Estimates for ideal, clean interfaces

estimated r²SCAN+rVV10 predicts that orthorhombic Ge₂ON₂(100) covered by face-centered cubic Pd(110) (remark: this method failed a lab check: work of separation) has a work of separation (WoS) of 2.46 J/m^2.